Surrogate-model predictions

surrogate HSE gives interstitial Cl next to interstitial N in 3C-SiC in F-43m a binding energy (positive if they attract) (Fermi level at the conduction band's bottom) of 1.86 eV.

ML-estimated HSE predicts that a Ca–I defect pair (Ca_Hf–I_O) in m-hafnium oxide has a binding energy (positive if they attract) (Ca_Hf(0) + I_O(+3) → Ca_Hf–I_O(+3)) of 2.36 eV.